# Predictions of a model fitted to DFT for materials that may not exist (not simulated directly)

crystal & symmetry & method & α at 589 nm (direct transitions only) [per μm] \\
\hline
MgMnS2O8 & I-4m2, tetragonal & ML-r2SCAN+U shifted to the HSE06 gap & 0.0 \\